Estimated by a model fitted to DFT

## monoclinic HfO2 in P21/c, iron replacing a hafnium atom paired with interstitial copper
ML-predicted HSE06 results
remark: shallow levels aren't counted
ε(0/-1) referenced to the valence band edge: 3.18 eV